Machine-learning estimates, not calculations

ML-HSE06 predicts that the Se-on-O substitution next to the Mn interstitial in β-Ga2O3 (remark: shallow levels aren't counted) has an energy of the +1/0 transition below the conduction band bottom of 0.59 eV.
surrogate HSE06 predicts that a nearest-neighbor pair of O substituting for Ti and substitutional In on the Sr sublattice in antiferrodistortive SrTiO3 (remark: shallow levels aren't counted) has an energy of the -1/-2 transition below the conduction band bottom of 0.11 eV.